ML-r2SCAN meta-GGA gives Au1 Mo2 O8 Rb1 (space group P1̄) a high-frequency dielectric constant ε∞ of 3.7.

ML-HSE06 hybrid DFT gives TlYS3 (space group P61) a high-frequency dielectric constant ε∞ of 6.2.

ML-HSE06 hybrid DFT predicts that B4 Bi2 Ca1 O10 (space group P2₁/c) has a high-frequency dielectric constant ε∞ of 3.7.

ML-r2SCAN meta-GGA gives K2 O2 Se1 Zr1 (space group Cmc2₁) an ion-clamped dielectric constant (r²SCAN) of 3.4.

ML-r2SCAN meta-GGA predicts that B3 Br3 Ca7 N8 Sn1 (space group P1̄) has a high-frequency dielectric constant ε∞ of 3.9.

ML-r2SCAN+rVV10 and HSE06 predicts that Br2 Eu1 (space group Pnma) has a high-frequency dielectric constant ε∞ of 3.6.

ML-r2SCAN meta-GGA gives SrCa3Si2 (space group Pmc21) an ion-clamped dielectric constant (r²SCAN) of 13.

ML-HSE06 hybrid DFT gives Cs3 F6 In1 (space group P2₁/c) a high-frequency dielectric constant ε∞ of 2.1.

ML-r2SCAN meta-GGA predicts that CsZnSb4IO7 (space group P6/mmm) has an ion-clamped dielectric constant (r²SCAN) of 4.2.

ML-HSE06 hybrid DFT gives Mn3 O8 Zn2 (space group C2/m) a high-frequency dielectric constant ε∞ of 5.6.

ML-r2SCAN meta-GGA gives BaBeTe2 (space group Immm) an ion-clamped dielectric constant (r²SCAN) of 6.5.

ML-r2SCAN meta-GGA gives C30H44P2PtS2 (space group P-1) an ion-clamped dielectric constant (r²SCAN) of 3.0.

ML-r2SCAN and r2SCAN+rVV10 predicts that S3 Sc1 Tl1 (space group P6₃/m) has a high-frequency dielectric constant ε∞ of 7.2.

ML-r2SCANh predicts that Se2 Sn1 Sr1 (space group R3̄m) has a high-frequency dielectric constant ε∞ of 8.

ML-r2SCANh gives Eu1 Ge2 Na4 S6 (space group C2) a high-frequency dielectric constant ε∞ of 4.2.

ML-HSE06 hybrid DFT predicts that Ba2 Ca1 Ga2 N4 (space group C2/m) has a high-frequency dielectric constant ε∞ of 5.8.

ML-r2SCAN meta-GGA predicts that In4 Sb5 Sm1 (space group I4̄) has an ion-clamped dielectric constant (r²SCAN) of 16.

ML-r2SCAN meta-GGA gives Be1 H11 Ni3 Rb3 (space group P1) an ion-clamped dielectric constant (r²SCAN) of 4.1.

ML-r2SCAN+U and HSE06 gives Co1 Fe2 Li5 O8 (space group C2) a high-frequency dielectric constant ε∞ of 5.3.

ML-HSE06 hybrid DFT predicts that Cl3 Eu5 O10 Pd2 (space group C2/m) has a high-frequency dielectric constant ε∞ of 4.8.

ML-r2SCAN meta-GGA predicts that Br1 Cd1 O2 Sb1 (space group I4mm) has a high-frequency dielectric constant ε∞ of 5.1.

ML-HSEsol predicts that Br4 S1 Tl2 (space group I4/mmm) has a high-frequency dielectric constant ε∞ of 4.4.

ML-HSE06 hybrid DFT gives C1 N5 Rb1 Se2 (space group Cc) a high-frequency dielectric constant ε∞ of 3.3.

ML-HSE06 hybrid DFT gives O6 Pu1 Zr2 (space group C2/c) a high-frequency dielectric constant ε∞ of 4.7.